About these data: all values are estimated by a machine-learned model of the named method and are neither calculated nor measured. Some random noise has been added.

Method: surrogate HSE06 hybrid DFT; property: pair binding energy (neutral pair from neutral constituents, > 0 is attractive); structure: the titanium–zinc complex (Tiᵢ–Zn_{Cd}) in zincblende cadmium telluride; value: 0.4 eV.
The entry for the Pt_{Mo}-Sb_{S} associate in 2H-MoS₂ (P6₃/mmc, #194) records the surrogate HSE06 hybrid DFT association energy (neutral pair from neutral constituents, positive if bound) as 0.7 eV.
With the surrogate r²SCAN+rVV10 functional, the relaxed work of adhesion for the Ag(001)/Al2O3(0001) (corundum structure) boundary decorated with phosphorus impurities at 1.0e15 cm⁻² (remark: this method failed a lab check: a work of adhesion's change between two substrates) works out to 0.61 J/m².
If you need the separation energy per unit area (after relaxation, impurity kept on the side that minimizes the energy) for Ni(111) bonded to Si3N4(0001) (β-silicon nitride structure) with 1.2e15 fluorine atoms per square centimetre in between (remark: not checked against measurements), surrogate r2SCAN meta-GGA gives 1.4 J/m².
In surrogate HSE06 hybrid DFT, the binding energy for neutral defects (positive means attraction) associated with a complex of Mn in an interstitial position and vanadium in an interstitial position in Si (elemental silicon) is about 1.2 eV.
Result for a defect pair of bismuth incorporated on the oxygen sublattice and carbon incorporated on the yttrium sublattice in C-type Y2O3, surrogate HSE06 hybrid DFT level, binding energy of the complex (neutral pair from neutral constituents, positive if bound): about 6.15 eV.
